Within ML-r2SCAN meta-GGA, FeCo2Ru (P4/mmm) is found to have a ρ × λ (best axis) of 8.2 ×10⁻¹⁶ Ω m².
GdTi4Fe5 (P4/m) was studied in ML-r2SCAN meta-GGA, where its ρ × λ (best axis) equals 11.0 ×10⁻¹⁶ Ω m².
Ca2PtAl4Ge2 (I4/mmm) was studied in ML-r2SCAN meta-GGA, where its ρ × λ (best axis) equals 34.3 ×10⁻¹⁶ Ω m².
Within ML-r2SCAN meta-GGA, SrPtSn2In (I4mm) is found to have a ρ × λ (best axis) of 19.4 ×10⁻¹⁶ Ω m².
Within ML-r2SCAN meta-GGA, ScPd5Sn7 (Imm2) is found to have a ρ × λ (best axis) of 19.8 ×10⁻¹⁶ Ω m².
Within ML-r2SCAN meta-GGA, MoRh2Ga (Pmmn) is found to have a ρ × λ (best axis) of 8.9 ×10⁻¹⁶ Ω m².
SrPt2As2 (I4/mmm) was studied in ML-r2SCAN meta-GGA, where its ρ × λ (best axis) equals 12.2 ×10⁻¹⁶ Ω m².
La2AuCu2 (C2/c) was studied in ML-r2SCAN meta-GGA, where its ρ × λ (best axis) equals 18.0 ×10⁻¹⁶ Ω m².
Within ML-r2SCAN meta-GGA, WAsB (Pnma) is found to have a ρ × λ (best axis) of 27.4 ×10⁻¹⁶ Ω m².
Within ML-r2SCAN meta-GGA, Sr2AuAl (Amm2) is found to have a ρ × λ (best axis) of 11.0 ×10⁻¹⁶ Ω m².
Ca2Ir2GeSi (P4mm) was studied in ML-r2SCAN meta-GGA, where its ρ × λ (best axis) equals 17.1 ×10⁻¹⁶ Ω m².
Ba4Pd3Ag (Pmm2) was studied in ML-r2SCAN meta-GGA, where its ρ × λ (best axis) equals 24.0 ×10⁻¹⁶ Ω m².